Machine-learning estimates, not calculations

GaSb in F-43m, 0 state of the interstitial Ti atom, zinc-blende / surrogate HSE06 / rate-limiting migration barrier: 1.14 eV
ZnS, diffusing Sn interstitials with charge +2, zinc-blende / ML-HSE06 / migration barrier: 1.12 eV
orthorhombic NiSi, Mo on Si moving with a neighbouring V_Si / estimated r2SCAN / diffusion barrier: 1.73 eV
TiO2 in I41/amd, vacancy-mediated Re_Ti (V_Ti partner), q = -1, anatase / ML-HSE06 / kinetic barrier to long-range diffusion: 2.88 eV
GaP, interstitially diffusing Ta with charge +1, zinc-blende / surrogate HSE06 / rate-limiting migration barrier: 1.56 eV
CaF2 in Fm-3m, migration of interstitial antimony, fluorite-type, charge +1 / ML-r2SCAN / migration barrier: 1.18 eV
GeO2 in P42/mnm, S(i) [+2], rutile / ML-r2SCAN / long-range migration barrier: 1.47 eV
Cu2O, Co(i) carrying total charge +2, cuprite / ML-HSE06 / rate-limiting migration barrier: 0.6 eV
α-Al2O3, Sb_int carrying total charge +1 / surrogate HSE06 / energy barrier for diffusion (excluding formation): 2.1 eV
bixbyite In2O3, interstitial Fe atom with charge +1 / estimated r2SCAN / activation energy for migration: 0.56 eV
Co, Be on the Co site paired with a Co vacancy, hcp / estimated r2SCAN / migration barrier: 0.66 eV
wurtzite BeO, Ga_i in charge state +3 / estimated r2SCAN / rate-limiting migration barrier: 1.51 eV
wurtzite AlN, I on N moving with a neighbouring V_N carrying total charge -1 / ML-predicted r2SCAN / diffusion barrier: 5.01 eV
GaN, Mo interstitial carrying total charge +1, wurtzite / ML-estimated r2SCAN / diffusion barrier: 1.18 eV
monoclinic ZrO2, interstitially diffusing Ni in the +1 charge state / surrogate r2SCAN / long-range migration barrier: 2.49 eV
LiTaO3, Si in interstitial configuration, q = 0, rhombohedral / estimated HSE06 / diffusion barrier: 1.01 eV